Machine-learning estimates, not calculations

crystal & functional & remark & work of separation W$_{sep}$ [J/m^2] \\
\hline
rhombohedral CdCN$_2$(01-12) covered by cubic Nb$_3$Ge(110) & surrogate r²SCAN+rVV10 & this method failed a lab check: work of separation & 2.13 \\
Cmce Ga(100) on Fm-3m Cu(111) & surrogate r²SCAN+rVV10 & - & 2.53 \\
tetragonal HfGeO$_4$(001) covered by cubic ZrRu(100) & surrogate r²SCAN+rVV10 & this method failed a lab check: work of separation & 3.23 \\
tetragonal LaOF(101) covered by rhombohedral MoS$_2$(0001) & surrogate r²SCAN+rVV10 & - & 0.34 \\
monoclinic Ag$_2$SiS$_3$(001) covered by tetragonal BAsO$_4$(100) & surrogate r²SCAN+rVV10 & - & 0.26 \\
orthorhombic SrSi$_6$N$_8$(110) covered by tetragonal PtS(110) & surrogate r²SCAN+rVV10 & - & 2.29 \\
tetragonal CuGaSe$_2$(101) covered by hexagonal Os(10-10) & surrogate r²SCAN+rVV10 & this method failed a lab check: work of separation & 2.11 \\
W(111) [Im-3m] covered by tetragonal Pd$_4$S(100) & surrogate r²SCAN+rVV10 & - & 4.75 \\
Fm-3m DyH2(111) on Cmcm ScGe(111) & surrogate r²SCAN+rVV10 & - & 1.5 \\
hexagonal BN(0001) covered by cubic V$_3$Ge(111) & surrogate r²SCAN+rVV10 & this method failed a lab check: work of separation & 0.99 \\
Im-3m Nb(110) on Fm-3m Co(100) & surrogate r²SCAN+rVV10 & - & 4.83 \\
tetragonal TiAl(101) covered by hexagonal LaCu$_2$(10-10) & surrogate r²SCAN+rVV10 & - & 2.85 \\
orthorhombic CdP$_2$(100) covered by hexagonal FeSn(20-21) & surrogate r²SCAN+rVV10 & this method failed a lab check: work of separation & 1.14 \\
orthorhombic IrSi(101) covered by hexagonal Nb$_2$AlC(0001) & surrogate r²SCAN+rVV10 & - & 4.76 \\
P213 PtAl(110) on P-62m Pd2Ge(10-10) & surrogate r²SCAN+rVV10 & - & 3.07 \\
cubic PbSe(111) covered by cubic ZnS(111)A & surrogate r²SCAN+rVV10 & - & 0.43 \\
hexagonal WC(10-10) covered by orthorhombic PdSi(011) & surrogate r²SCAN+rVV10 & - & 2.5 \\
cubic TaN(100) covered by cubic PtIn$_2$(111) & surrogate r²SCAN+rVV10 & - & 1.38 \\
tetragonal K$_2$MgH$_4$(001) covered by cubic Pt(110) & surrogate r²SCAN+rVV10 & this method failed a lab check: work of separation & 2.01 \\
Fm-3m Au(111) on Pnnm PtGe2(010) & surrogate r²SCAN+rVV10 & - & 1.94 \\
hexagonal ZrB$_2$(0001) covered by cubic DyH$_2$(111) & surrogate r²SCAN+rVV10 & - & 3.13 \\
cubic PtSn$_2$(110) covered by tetragonal Ta$_2$Ni(211) & surrogate r²SCAN+rVV10 & - & 2.99 \\
Ba(110) deposited on HfSi$_2$(111) (C49 structure) & surrogate r²SCAN+rVV10 & this method has passed no lab check, and failed one on pairs that react & 1.89 \\
monoclinic GdNbO$_4$(110) covered by rhombohedral Ga$_3$PO$_7$(11-20) & surrogate r²SCAN+rVV10 & - & 1.89 \\
hexagonal Nd(0001) covered by cubic LaTe(100) & surrogate r²SCAN+rVV10 & - & 1.14 \\
tetragonal In(110) covered by hexagonal Ti$_2$GaN(0001) & surrogate r²SCAN+rVV10 & - & 3.03 \\
orthorhombic Ag$_3$Sn(001) covered by tetragonal VNi$_3$(112) & surrogate r²SCAN+rVV10 & - & 2.85 \\
F-43m AlAs(110) on I-42d MgSiAs2(101) & surrogate r²SCAN+rVV10 & - & 0.96 \\
P63/mmc Hf(10-10) on P-3m1 Ni2In3(10-10) & surrogate r²SCAN+rVV10 & - & 3.51 \\
Pm-3m NbO(100) on P63/mmc Ho(0001) & surrogate r²SCAN+rVV10 & - & 3.14 \\
Ce(001) deposited on SrO(001) (rock salt structure) & surrogate r²SCAN+rVV10 & this method failed a lab check: a work of adhesion's change between two substrates & 1.1 \\
SiC(100) [F-43m] covered by cubic LaMg(100) & surrogate r²SCAN+rVV10 & this method failed a lab check: work of separation & 4.24 \\